Estimates for ideal, clean interfaces

BaS3(001) (P-421m) covered by In2O3(100) (Ia-3) was studied in ML-estimated r2SCAN+rVV10, where its work of interfacial separation equals 1.15 J/m^2.
the NaCl(001)/Ti(0001) interface was studied in ML-estimated r2SCAN+rVV10 (remark: this method failed a lab check: a work of adhesion's change between two substrates), where its work of separation (WoS) equals 0.55 J/m^2.
Gd3NbO7(010) (Cmcm) covered by HfSi2(010) (Cmcm) was studied in ML-estimated r2SCAN+rVV10 (remark: this method failed a lab check: work of separation), where its work of interfacial separation equals 1.3 J/m^2.
CaPtF6(01-12) (R-3) covered by ScAl3(111) (Pm-3m) was studied in ML-estimated r2SCAN+rVV10 (remark: this method failed a lab check: work of separation), where its work of interfacial separation equals 3.52 J/m^2.
Within ML-estimated r2SCAN+rVV10, I4/mcm Mo2B(101) on P63/mmc Er(0001) is found to have a work of interfacial separation of 3.78 J/m^2.
Within ML-estimated r2SCAN+rVV10, Pm-3n Cr3Si(111) on Pm-3m TmIn3(100) is found to have a work of interfacial separation of 3.15 J/m^2.
Within ML-estimated r2SCAN+rVV10, Co(0001) on RuO2(110) (rutile structure) (remark: this method has passed no lab check, and failed one on pairs that react) is found to have a work of separation (WoS) of 2.8 J/m^2.
LaSn3(110) (Pm-3m) covered by Pd3B(001) (Pnma) was studied in ML-estimated r2SCAN+rVV10, where its work of interfacial separation equals 2.24 J/m^2.
P6/mmm NbB2(0001) on F-43m GaN(110) was studied in ML-estimated r2SCAN+rVV10 (remark: this method failed a lab check: work of separation), where its work of interfacial separation equals 3.31 J/m^2.
Cmcm CrB(010) on Fm-3m SnF3(100) was studied in ML-estimated r2SCAN+rVV10 (remark: this method failed a lab check: work of separation), where its work of interfacial separation equals 1.82 J/m^2.
RuO2(101) (P42/mnm) covered by Ir(111) (Fm-3m) was studied in ML-estimated r2SCAN+rVV10, where its work of interfacial separation equals 2.64 J/m^2.
Within ML-estimated r2SCAN+rVV10, Rb2Se3(010) (Cmc21) covered by TiRu(100) (Pm-3m) (remark: this method failed a lab check: work of separation) is found to have a work of interfacial separation of 2.18 J/m^2.
Fe3Al(110) (Fm-3m) covered by VTc(110) (Pm-3m) was studied in ML-estimated r2SCAN+rVV10, where its work of interfacial separation equals 5.82 J/m^2.
Pm-3m NdCd(110) on Fm-3m ThP(100) was studied in ML-estimated r2SCAN+rVV10, where its work of interfacial separation equals 1.53 J/m^2.
Within ML-estimated r2SCAN+rVV10, P-6m2 WN(10-12) on Cmcm DyCl3(010) (remark: this method failed a lab check: work of separation) is found to have a work of interfacial separation of 0.88 J/m^2.
AlNbO4(001) (C2/m) covered by SrHCl(001) (P4/nmm) was studied in ML-estimated r2SCAN+rVV10, where its work of interfacial separation equals 0.31 J/m^2.
Within ML-estimated r2SCAN+rVV10, the CaO(001)/AgMg(110) interface (remark: this method failed a lab check: a work of adhesion's change between two substrates) is found to have a work of separation (WoS) of 0.69 J/m^2.
MoP2(111) (Cmc21) covered by NiS(02-21) (R3m) was studied in ML-estimated r2SCAN+rVV10, where its work of interfacial separation equals 2 J/m^2.
Within ML-estimated r2SCAN+rVV10, LaFeO3(100) (Pnma) covered by Pd4Se(100) (P-421c) (remark: this method failed a lab check: work of separation) is found to have a work of interfacial separation of 1.53 J/m^2.
Nb2AlC(0001) (P63/mmc) covered by WTe2(001) (Pmn21) was studied in ML-estimated r2SCAN+rVV10, where its work of interfacial separation equals 1.95 J/m^2.
PdSb2(111) (Pa-3) covered by Ti3AlC2(0001) (P63/mmc) was studied in ML-estimated r2SCAN+rVV10, where its work of interfacial separation equals 3.32 J/m^2.
Within ML-estimated r2SCAN+rVV10, Pm-3n Nb3Pt(100) on P21/c TaON(100) (remark: this method failed a lab check: work of separation) is found to have a work of interfacial separation of 3.26 J/m^2.
HgCdTe2(100) (P-4m2) [zincblende (110)] covered by Nb2B3(010) (Cmcm) was studied in ML-estimated r2SCAN+rVV10 (remark: this method failed a lab check: work of separation), where its work of interfacial separation equals 2.2 J/m^2.
Within ML-estimated r2SCAN+rVV10, BaGeF6(11-20) (R-3m) covered by CoSn2(110) (I4/mcm) (remark: this method failed a lab check: work of separation) is found to have a work of interfacial separation of 0.32 J/m^2.
Within ML-estimated r2SCAN+rVV10, AgCoO2(10-10) (P63/mmc) covered by AgAlSe2(101) (I-42d) is found to have a work of interfacial separation of 1.18 J/m^2.
BaTiO3(100) (P4mm) covered by Ru5Si3(010) (Pbam) was studied in ML-estimated r2SCAN+rVV10 (remark: this method failed a lab check: work of separation), where its work of interfacial separation equals 1.98 J/m^2.
Im-3m Na(110) on I-42d MgSiAs2(101) was studied in ML-estimated r2SCAN+rVV10 (remark: this method failed a lab check: work of separation), where its work of interfacial separation equals 1.13 J/m^2.
Ca(111) (Fm-3m) covered by ScTe(10-13) (P63/mmc) was studied in ML-estimated r2SCAN+rVV10, where its work of interfacial separation equals 1.22 J/m^2.
BaTe3(101) (P-421m) covered by HfRu(111) (Pm-3m) was studied in ML-estimated r2SCAN+rVV10 (remark: this method failed a lab check: work of separation), where its work of interfacial separation equals 2.65 J/m^2.
K2PdCl6(111) (Fm-3m) covered by Hf2S(0001) (P63/mmc) was studied in ML-estimated r2SCAN+rVV10 (remark: this method failed a lab check: work of separation), where its work of interfacial separation equals 3.3 J/m^2.
CoGe(100) (C2/m) covered by CoAl(110) (Pm-3m) was studied in ML-estimated r2SCAN+rVV10, where its work of interfacial separation equals 3.01 J/m^2.
Within ML-estimated r2SCAN+rVV10, HgIn(10-14) (R-3m) covered by Mo(100) (Im-3m) is found to have a work of interfacial separation of 2.99 J/m^2.